Surrogate-model predictions

monoclinic HfO2 in P21/c, interstitial Cu next to interstitial Ni; estimated HSE06 (remark: shallow levels aren't counted); (−2/−3) charge transition level above the VBM: 5.63 eV
4H-carborundum, Al_C-Al_Si pair; ML-estimated HSE06; binding energy E_b (isolated defects minus complex) for neutral pair from neutral constituents: 1.64 eV
α-aluminium oxide in R-3c, Ti_Al-Fe_i pair; ML-estimated HSE06 (remark: shallow levels aren't counted); (+2/+1) charge transition level below the CBM: 4.83 eV